Machine-learning estimates, not calculations

formula & theory & work of separation (WoS) [J/m2] \\
\hline
SrAs(10-10) [P-62m] with a Sr$_2$Si(010) [Pnma] overlayer & ML-estimated r²SCAN+rVV10 & 1.12 \\
CaSb$_2$O$_6$(11-20) [P-31m] with a FeSe$_2$(010) [Pnnm] overlayer & ML-estimated r²SCAN+rVV10 & 1.39 \\